Compound  Method  Remark  Result
SrZr0.5Ti0.5O3/LaScO3 on PbSnO3(001)  an ML model of a dielectric-dependent hybrid + SOC  this method failed a lab check  valence-band offset (SrZr₀.₅Ti₀.₅O₃ minus LaScO₃) -0.09 eV
LaInO₃/Ag₀.₅K₀.₅NbO₃ heterostructure on SrTiO₃(001)  an ML model of a dielectric-dependent hybrid + SOC  this method failed a lab check  valence-band offset (LaInO₃ minus K₀.₅Ag₀.₅NbO₃) -0.23 eV